rhombohedral Se₈TaTi₃ (space group R3̄m) by ML-HSE06 → predicted energy band gap 0.0 eV
film of bismuth oxysulfide (011) on tetragonal germanium dioxide (100) by ML-r²SCAN+rVV10 with HSE06 band edges → VBM of the film relative to the substrate 3.5 eV
(011) orthorhombic BaBi₂Te₄ surface (space group Cccm) by ML-r²SCAN+rVV10 → ionization potential (IP) 5.3 eV
yttrium/aluminum phosphide (110) interface by ML-r2SCAN → interfacial energy γ -2.1 J m-2
Sr solute in hcp Co at 600 K by ML-r2SCAN → free energy change per solute atom on segregation from the bulk to grain boundaries -1.9 eV
film of ScAl₃C₃(0001) on gallium arsenide (111)A, fit 2 by ML-r²SCAN+rVV10 with HSE06 band edges → VBM of the film relative to the substrate 0.3 eV
stack with a mixed oxide of sodium (75%) and thulium (25%) between amorphous SiO₂ and amorphous HfO₂ by ML-r2SCAN (remark: a learned potential made the glass; this method failed a lab check; the HfO2 is largely crystalline) → gate threshold voltage shift -1.34 V
La(001) on NiSi(210) (MnP structure) by ML-r²SCAN+rVV10 (remark: this method failed a lab check) → ideal work of separation (W_sep) 3.1 J m-2
Ge5PbSe4S4 (space group I-42d) by an ML model of a calculation of effective masses (r²SCAN on HSE06+D3's structure, without spin-orbit coupling) → average hole effective mass 1.7 m₀
(0001) trigonal HfOS surface (space group P3m1) by ML-r²SCAN+rVV10 → specific surface energy 0.5 J m-2
triclinic MnNaPr₂S₉Ti₂ (space group P1) by ML-r²SCAN+U → modulus of elasticity in shear 27 GPa
(010) triclinic Cd₂CrHgO₆ surface (space group P1̄), from the bulk band edges by ML-HSE06 → ionization potential (IP) 7.4 eV